Surrogate-model predictions

estimated r²SCAN+rVV10 run on CdCN2(01-12)/tetragonal ZrO2(001) finished: work of separation = 1.1 J/m²
estimated r²SCAN+rVV10 run on VRh3(100)/Hf5Te4(110) finished: work of separation = 2.61 J/m²
estimated r²SCAN+rVV10 run on Fm-3m Au(110) on Pnnm PtGe2(101) finished: work of separation = 2.02 J/m²
estimated r²SCAN+rVV10 run on Yb3Si5(10-11)/Zr2InN(10-10) finished: work of separation = 1.71 J/m²